Calculated results with some random noise added

approximate HSE06 predicts that the complex formed by Sn at the Zn position and Cu at the Zn position in ZnO (zinc oxide) has a binding energy Eb (Cu_Zn^0 + Sn_Zn^+2 → (Cu_Zn–Sn_Zn)^+2, energy released on pairing) of 0.35 eV.
approximate HSE06 predicts that the complex formed by the Ga vacancy and Sc at the Ga position in GaN (gallium nitride) (remark: Sc_Ga–v_Ga can rearrange into a lower defect) has an E(0/−1) - E_VBM of 1.43 eV.
approximate HSE06 gives the complex formed by Se at the As position and S at the As position in GaAs (gallium arsenide) (remark: the host may rearrange around S_As–Se_As(0)) a binding energy Eb (neutral defects, energy released on pairing) of -0.31 eV.
approximate HSE06 predicts that the complex formed by Au on a lattice site and Al on a lattice site in Si (silicon) has a binding energy Eb (Al_Si^-1 + Au_Si^+1 + h⁺ → (Al_Si–Au_Si)^+1, energy released on pairing) of 1.44 eV.
approximate HSE06 gives S on O's site next to Si on Ga's site in beta-Ga2O3 (C2/m) a binding energy Eb (Fermi energy at mid-gap, energy released on pairing) of -0.37 eV.
approximate HSE06 predicts that the complex formed by the N vacancy and Si at the B position in zincblende boron nitride (remark: v_N can rearrange into a lower defect) has a binding energy Eb (Si_B^+1 + V_N^0 → (Si_B–V_N)^+1, energy released on pairing) of 2.2 eV.
approximate HSE06 predicts that the complex formed by F at the O position and F at the O position in theta-alumina has an E(0/−1) - E_VBM of 5.73 eV.
approximate HSE06 gives a vacancy of O next to a vacancy of O in rutile GeO2 (P42/mnm) a binding energy Eb (V_O^0 + V_O^0 → (V_O–V_O)^0, energy released on pairing) of 0.81 eV.